All values below are estimates from a machine-learned model of what the named method would give, not calculations or measurements. Some random noise has been added.

ML-predicted r2SCAN predicts the relaxed work of separation (cost per unit area of detaching the film, with the impurity on the more favourable face) for Au(111)/Ti-ended 211 MAX-type Ti2SC(0001) with an amount of N equivalent to 0.44 ML between film and substrate (remark: not checked against measurements) to be 0.9 J/m².
The ML-predicted r2SCAN+rVV10 result for the relaxed interfacial work of separation of In2O3(0001) (corundum structure) coated with Pt(001), with F at an areal density of 5.7 nm^-2 at the boundary (remark: this method failed a lab check: a work of adhesion's change between two substrates) is 1.00 J/m².
Entry for bulk 2H-WS2 with an interstitial Cu atom sitting right next to the Te-on-S substitution (remark: all defects neutral): ML-predicted HSE06 defect-pair binding energy = 0.1 eV.
Applied to a substitutional Mg atom at an interface site in the amorphous Al2Hf2O7/Si(001) stack (remark: an idealized interface; a learned potential made the glass), ML-predicted r2SCAN gives the segregation energy per dopant atom as -1.4 eV.
Entry for In substituting for Ge at the buried interface of HfGe-covered Ge(110) (remark: an idealized interface): ML-predicted r2SCAN energy of segregation (dopant at the optimal interface site minus dopant in the semiconductor) = about -0.8 eV.
Turning to the Nb interstitial at the interface of Si(110) with an overlayer of NbIr (remark: an idealized interface), the ML-predicted r2SCAN best-site segregation energy amounts to about -2.1 eV.
[ML-predicted HSE06] The incremental binding energy (separate cluster and interstitial minus the combined complex, all neutral) for interstitial Zr bound to a vacancy decorated with four S on adjacent substitutional sites in germanium is 3.0 eV.
Note on Si (Fd-3m) containing Br occupying one Si site and the Mo interstitial as nearest neighbours: binding energy (separated minus paired, all defects neutral) with ML-predicted HSE06 is 1.92 eV.
